Task: estimate the ML-r2SCAN+U result for BaMoO2F (space group P4/mmm).
Answer: mean electron effective mass 0.61 electron masses

Task: estimate the ML model of a dielectric-dependent hybrid + SOC result for a PbZr0.25Ti0.75O3/K0.5Na0.5SbO3 heterostructure on a (001) LaAl0.5Ga0.5O3 substrate (remark: this method failed a lab check).
Answer: electron barrier from the first layer into the second -1.40 eV

Task: estimate the ML-r2SCAN meta-GGA result for Y3Ta6Ni4Ge2Te3 (space group Pmm2).
Answer: bulk modulus 118 GPa

Q: What does ML-r2SCAN meta-GGA give for a neutral Hf monovacancy (VHf) in orthorhombic C2Hf3N (space group Immm) (Hf-rich)?
A: The formation energy is 6.20 eV.

Task: estimate the ML model of a dielectric-dependent hybrid + SOC result for a PbZr0.25Sn0.75O3/CaHfO3 heterostructure on a (001) PbZr0.5Hf0.5O3 substrate (remark: this method failed a lab check).
Answer: electron barrier from the first layer into the second 2.09 eV

Q: What does ML-r2SCAN, quasi-harmonic to first order give for CdSrLa2O2F6 (space group Pmma)?
A: The mean linear thermal expansion at 300 K by r2SCAN is 15.7 10⁻⁶/K.

Task: estimate the ML-r2SCAN+rVV10 result for monolayer GaSe/NbSe2.
Answer: unrelaxed work of separation 0.26 J/m²

Task: estimate the ML-r2SCAN with HSE06 band edges result for a H interstitial defect (H_{i}) in orthorhombic GeO2 (space group Pbcn) (remark: further charges may be stable).
Answer: transition level above valence band (+1/0) 3.97 eV

Task: estimate the ML-r2SCAN+rVV10 with HSE06 band edges result for monolayer ZrNCl/CoSi2(111) (remark: this method failed a lab check).
Answer: electron barrier 0.43 eV

Task: estimate the ML-r2SCAN+rVV10 result for a film of Cd(0001) on NiSi(111) (remark: this method failed a lab check).
Answer: work of separation 1.63 J/m²

Q: What does ML-HSE06 hybrid DFT give for triclinic FeNi2O6Te (space group P1)?
A: The estimated band gap is 1.69 eV.

Q: What does ML-r2SCAN+rVV10 with HSE06 band edges give for the KF(100)/AgInO2(01-12) interface?
A: The valence offset (film less substrate) is -3.52 eV.

Task: estimate the ML-r2SCAN+rVV10 result for Zr4Co3CuSn2Te2 (space group P-4m2).
Answer: hole mass 1.42 m_e

Task: estimate the ML-r2SCAN+rVV10 result for a-Te0.78Ga0.22 (remark: a learned potential made the glass).
Answer: Young's modulus 22.1 GPa

Task: estimate the ML-r2SCAN meta-GGA result for monoclinic S32SnTi15 (space group Cm) (remark: without LO-TO splitting).
Answer: highest zone-center phonon frequency 405 cm⁻¹

Q: What does ML-r2SCAN meta-GGA give for a neutral Ni monovacancy (VNi) in tetragonal B2CHfNi2 (space group I4) (Ni-rich)?
A: The formation energy is 1.60 eV.

Q: What does ML-r2SCAN meta-GGA give for Zn2GaCu4Mo5 (space group C2)?
A: The shear modulus is 82 GPa.

Q: What does ML-r2SCAN meta-GGA give for CaTh(AsO4)2 (space group Cmcm)?
A: The bulk modulus is 104 GPa.

Q: What does ML-HSE06 on a learned potential's paths give for Be vacancy hopping in cubic BeSe4Zn3 (space group P-43m) (ion charge: 3, path: the easiest)?
A: The migration barrier is 1.54 eV.

Q: What does ML-r2SCAN+rVV10 give for orthorhombic AgNbRb2Te4 (space group Fddd)?
A: The formation energy is -0.77 eV per atom.

Task: estimate the ML-r2SCAN+rVV10 result for the ZrS2(0001)/AlInN2(100) [wurtzite (11-20)] interface (remark: this method failed a lab check).
Answer: work of separation 0.57 J/m²

Task: estimate the ML-r2SCAN on a learned potential's paths result for O migration by the vacancy mechanism in BeO (space group F-43m) (charge: -2, path: the easiest).
Answer: migration barrier 2.66 eV

Task: estimate the ML-r2SCAN meta-GGA result for trigonal BiCuPt6 (space group P-3).
Answer: bulk modulus 201 GPa

Q: What does ML-r2SCAN meta-GGA give for hexagonal CoGe2Hf6 (space group P6/mmm)?
A: The formation energy is -0.48 eV per atom.

Task: estimate the ML-r2SCAN+rVV10 result for amorphous silicon aluminum oxynitride (Si0.56Al0.44O1.024N0.504) (remark: a learned potential made the glass).
Answer: Young's modulus 153 GPa

Task: estimate the ML-G0W0 with spin-orbit coupling result for monoclinic In6O43Sc6Si12 (space group Pm).
Answer: estimated band gap 6.04 eV

Task: estimate the ML-HSE06 hybrid DFT result for rhombohedral C2ErLi2Sc (space group R3m) (remark: 4f levels left out).
Answer: estimated band gap 1.20 eV

Task: estimate the ML-r2SCAN+rVV10 result for a-Te0.54Se0.4Sb0.06 (remark: a learned potential made the glass).
Answer: formation energy 0.08 eV/atom

Task: estimate the ML-r2SCAN+rVV10 with HSE06 band edges result for substitutional Rh on the In site (RhIn) in monoclinic AgInSTe (space group Cc) (in the growth that favours it most) (remark: further charges may be stable).
Answer: formation energy with Fermi level in mid gap 2.10 eV

Q: What does ML-r2SCAN+rVV10 with HSE06 band edges give for a PdCu3(100) contact on Cs2ZrCl6(100) (remark: this method failed a lab check)?
A: The electron barrier is 1.35 eV.

Task: estimate the ML-r2SCAN meta-GGA result for MoCu5 (space group P4/mmm) (remark: without LO-TO splitting).
Answer: highest zone-center phonon frequency 272 cm⁻¹

Task: estimate the ML model of a dielectric-dependent hybrid + SOC result for a LaGa0.75Sc0.25O3/LaScO3 heterostructure on a (001) YScO3 substrate (remark: this method failed a lab check).
Answer: hole barrier from the first layer into the second -0.09 eV